Machine-learning estimates for possibly hypothetical materials.

monoclinic K2O6Sr2U (space group C2/m) (temperature: 300 K) was studied in ML-r²SCAN, where its isotopically pure lattice thermal conductivity equals 3.0 W/(m K).
Within ML-HSE06 + spin-orbit coupling, Al0.75In0.25P/Ge0.96875Si0.03125 on Ge0.90625Sn0.09375(001) (remark: this method failed a lab check) is found to have an electron barrier from the first layer into the second of 0.0 eV.
Within ML-r²SCAN, C16H16O5 (space group P21) (at 300 K) is found to have an isotopically pure lattice thermal conductivity of 1.2 W/(m K).
ScNi2Ga deposited on AlN(10-10) was studied in ML-r²SCAN with HSE06 band edges (remark: this method failed a lab check), where its electron barrier equals 2.5 eV.
amorphous Hf49Ba37Al14 oxide was studied in ML-r²SCAN with HSE06's shift (remark: a learned potential made the glass; this method failed a lab check), where its estimated Tauc gap equals 5.4 eV.
Within an ML model of the study of a defect (r²SCAN, against HSE06's band edges, with one trapped carrier's self-interaction removed), substitutional C on the P site in rhombohedral AlPSeZn (space group R3m) (remark: further charges may be stable) is found to have a defect's formation energy in mid-gap, under the growth that favours it of 1.2 eV.
Within ML-r²SCAN, Co as a dilute alloying solute in cubic elemental chromium (space group Im-3m) is found to have a heat of solution from its element of 0.6 eV.
orthorhombic Cl2OPa (space group Pbam) (temperature: 300 K) was studied in ML-r²SCAN, where its isotopically pure lattice thermal conductivity equals 2.9 W/(m K).
Within ML-r²SCAN, the rhombohedral Cr4HgSc3 (11-20) surface (space group R-3m) is found to have a work function of 3.9 eV.
hexagonal AgIrTe2 (space group P6_3/mmc) was studied in ML-r²SCAN, where its bulk modulus equals 78 GPa.
Within ML-r²SCAN, monoclinic IrLi2Na2O4 (space group C2/m) (temperature: 300 K) is found to have an isotopically pure lattice thermal conductivity of 6 W/(m K).
Within ML-HSE06, rhombohedral SScTeY (space group R3m) is found to have an estimated band gap of 0.0 eV.
Within ML-r²SCAN, monoclinic CuZnZr2 (space group P2_1/m) is found to have a bulk modulus of 113 GPa.
Within ML-r²SCAN+rVV10, the LaInO3(010)–K(110) interface (remark: this method failed a lab check) is found to have a work of separation of 1.6 J/m².
Within ML-r²SCAN, ZnSnSbP (space group Cc) is found to have a bulk modulus of 59 GPa.
monoclinic AgAlS3Zn (space group Cc) was studied in ML-r²SCAN, where its electronic permittivity equals 5.4.